Estimated by a model fitted to DFT

ML-estimated HSE06 gives P on O's site next to interstitial Ni in monoclinic HfO2 in P21/c a binding energy of the complex (Fermi level at the conduction band minimum, positive = bound) of 0.46 eV.
estimated HSE06 predicts that Li substituting for Ga paired with W substituting for Ga (Li_Ga–W_Ga) in wurtzite gallium nitride (remark: shallow levels aren't counted) has a (+/0) thermodynamic transition level above the valence band edge of 2.15 eV.
surrogate HSE06 predicts that B substituting for C paired with Be substituting for Si (B_C–Be_Si) in 3C-silicon carbide in F-43m has a binding energy of the complex (neutral pair from neutral constituents, positive = bound) of 1.7 eV.
estimated HSE06 gives Cl substituting for O paired with Zn substituting for Zr (Cl_O–Zn_Zr) in monoclinic zirconium dioxide a binding energy of the complex (Fermi level in the middle of the gap, positive = bound) of 1.81 eV.
ML-HSE06 predicts that P on a lattice site paired with vanadium at an interstitial site in silicon-I has a binding energy of the complex (Fermi level at the valence band maximum, positive = bound) of -0.73 eV.
surrogate HSE06 gives As on C's site next to F on C's site in C in Fd-3m (remark: shallow levels aren't counted) a (2+/+) thermodynamic transition level above the valence band edge of 0.69 eV.
ML-HSE06 predicts that Sn substituting for Al paired with Y substituting for Al (Sn_Al–Y_Al) in sapphire (aluminum oxide) has a binding energy of the complex (Fermi level at the valence band maximum, positive = bound) of -0.29 eV.
estimated HSE06 gives Be on Si's site next to Ge on Si's site in alpha-quartz SiO2 in P3221 a binding energy of the complex (Be_Si⁰ + Ge_Si⁰ ⇌ (Be_Si-Ge_Si)⁰, positive = bound) of 0.27 eV.
ML-predicted HSE06 gives antisite Hf on the Zr sublattice paired with K substituting for Zr (Hf_Zr–K_Zr) in HZO in Pc (ordered mixed crystal) (remark: shallow levels aren't counted) a (0/-) thermodynamic transition level above the valence band edge of 1.06 eV.